Rough figures, taken from calculations and perturbed at random

At the approximate HSE06 level, the first-neighbour pair formed by one H atom in an interstitial position and Si on the As sublattice in zinc-blende GaAs (space group F-43m) shows a E_B (neutral) of 2.43 eV.

At the approximate HSE06 level, the N_O substitutional defect with a single Zr atom replacing Al as its nearest neighbour in alpha-Al2O3 (space group R-3c) shows a binding energy of the -2 complex of -1.12 eV.

According to approximate HSE06, Ti on Ga's site next to a vacancy of Ga in β-Ga2O3 (space group C2/m) (remark: v_Ga can rearrange into a lower defect) has an energy released by the reaction Ti_Ga(+1) + v_Ga(-1) → Ti_Ga–v_Ga(0) of 1.02 eV.

According to approximate HSE06, substitutional N on the O site and Hf on the Si sublattice side by side in alpha-quartz SiO2 (space group P3221) (remark: the host may rearrange around Hf_Si–N_O(+4); Hf_Si–N_O(+4) may not be converged) has a binding energy (positive if they attract) (Hf_Si(0) + N_O(+1) + 3 h⁺ → Hf_Si–N_O(+4)) of 2.18 eV.

At the approximate HSE06 level, the 1NN complex of the H_i defect with Cl occupying one C site in 4H-SiC shows a pair binding energy for a Fermi level at mid-gap of 2.03 eV.

According to approximate HSE06, a complex of C in place of one B atom and Si in place of one B atom in h-BN (space group P63/mmc) has a stabilization energy of the pair in C_B(+1) + Si_B(+1) → C_B–Si_B(+2) of -0.77 eV.

According to approximate HSE06, substitutional Sn on the Zn site next to one In atom in place of a host Zn atom in wurtzite ZnO (space group P63mc) has an association energy for In_Zn(+1) + Sn_Zn(+1) → In_Zn–Sn_Zn(+2) of -0.79 eV.

At the approximate HSE06 level, the C_Si-S_Si complex in c-Si shows a binding energy (positive if they attract) (Fermi level at the valence band's top) of 0.07 eV.

According to approximate HSE06, Al on Zr's site next to a vacancy of O in monoclinic ZrO2 (space group P21/c) has an association energy for Al_Zr(0) + v_O(+2) → Al_Zr–v_O(+2) of 1.23 eV.

According to approximate HSE06, the Sn_Ge-O_i pair in germanium has a E_B (neutral) of 0.05 eV.

According to approximate HSE06, sulfur replacing a phosphorus atom paired with a vacancy on the phosphorus site in zinc-blende GaP (space group F-43m) (remark: the host may rearrange around S_P–v_P(0); S_P–v_P can rearrange into a lower defect; v_P can rearrange into a lower defect) has a fixed-charge binding energy (q = 0) of 0.43 eV.

At the approximate HSE06 level, the 1NN complex of Al on the Hf sublattice with Y substituting for Hf in HfO2 (space group Pca21) shows a binding energy associated with Al_Hf(-1) + Y_Hf(-1) → Al_Hf–Y_Hf(-2) of -0.55 eV.

At the approximate HSE06 level, B on Al's site next to B on Al's site in wurtzite AlN shows a binding energy of the neutral pair of -0.3 eV.

At the approximate HSE06 level, B occupying one Ge site immediately neighbouring substitutional B on the Si site in SiGe, ordered as zinc blende (the real alloy is random) (remark: B_Si(-1) can rearrange into a lower defect) shows a complex binding energy for total charge -2 of -0.41 eV.

According to approximate HSE06, substitutional chlorine on the sulfur sublattice next to tantalum in place of one molybdenum atom in 2H-MoS2 has a Fermi-level-dependent binding energy at mid-gap of 0.83 eV.

According to approximate HSE06, the nearest-neighbour pair of one Cl atom in place of a host O atom and a single Na atom replacing Cu in cuprite (Cu2O) has a neutral complex dissociation energy of 0.01 eV.